Machine-learning estimates for materials that may not exist (not simulated directly):

| Formula | Symmetry | Theory | IP [eV] |
|---|---|---|---|
| Ga2 Se6 Zn3 (21-31) | R3 | ML-r²SCAN | 5.89 |